crystal; symmetry; case; method; remark; result
Mn2VS3; R-3m; (11-23) surface; ML-r²SCAN+rVV10; -; E_vac − E_VBM 4.75 eV
Li4B9S9; P-1; (001) surface; ML-r²SCAN+rVV10; -; surface energy γ 0.21 J/m2
cubic PdMnP; No. 216; -; ML-r²SCAN+rVV10; -; formation enthalpy -0.43 eV per atom
rhombohedral La4Ti4InSN4; No. 155; (10-11) face; ML-DFT-r2SCAN; -; surface energy γ 1.26 J/m2
interface between LaSe and InAs(110); -; -; ML-r²SCAN with HSE06 band edges; this method failed a lab check; electron injection barrier -0.43 eV
Y20.5Te16.8O59.6N3.1 glass; -; -; ML-DFT-r2SCAN; a learned potential made the glass; formation energy -2.51 eV per atom
Ir(111) on a ZrSi(111) substrate; -; -; ML-r²SCAN+rVV10; this method failed a lab check; interfacial cleavage energy 4.57 J/m2
BiLuO3–PbTiO3 heterointerface on BiGa0.75Sc0.25O3(001); -; -; an ML model of a dielectric-dependent hybrid + spin-orbit coupling; this method failed a lab check; valence band lineup (BiLuO3 measured from PbTiO3) 0.05 eV
amorphous B53Al27Ta20 oxide; -; -; ML-DFT-r2SCAN; a learned potential made the glass; static dielectric constant 6.71
monoclinic Cs6Np3Pa3Pd4S14; No. 8; -; ML-r²SCAN+rVV10; -; predicted band gap 0.26 eV
Au(111) on a B2O3(01−11) substrate; -; -; ML-r²SCAN+rVV10 with HSE06 band edges; -; electron injection barrier 3.85 eV
CsNaPtAs2; Cmcm; -; ML-r²SCAN+rVV10; -; electron effective mass 0.59 m_e